Surrogate-model predictions

Formula & Theory & Remark & Result \\
\hline
Re(0001) on CaCO3(10−14) (calcite structure) & surrogate r2SCAN+rVV10 & this method failed a lab check: a work of adhesion's change between two substrates & interface separation energy 1 J/m2 \\
Cr(110) deposited on rock salt-type TiC(001) & surrogate r2SCAN+rVV10 & this method has passed no lab check, and failed one on pairs that react & interface separation energy 3.5 J/m2 \\
CuAlSe₂(110) (I-42d) on top of Cu₂SiSe₃(010) (Cc) & surrogate r2SCAN+rVV10 & - & work of separation per unit area 1.2 J/m2 \\
W₂B(001) (I4/mcm) on top of TiO₂(100) (P4₂/mnm) & surrogate r2SCAN+rVV10 & this method failed a lab check: work of separation & work of separation per unit area 2.4 J/m2 \\